Properties predicted by machine learning for real and hypothetical materials.

| Compound | Space group | Case | Method | Remark | (0/−1) acceptor level above the valence band [eV] |
|---|---|---|---|---|---|
| Ga2GeSe | I-42d | Mg on Ga's site | ML-DD-RSH-CAM | further charges may be stable | 0.42 |
| hexagonal Th3Tl2Si6As10 | P63/m, hexagonal | manganese substituting for thallium (Mn_Tl) | ML-r2SCAN+rVV10 with HSE06 band edges | further charges may be stable | 0.76 |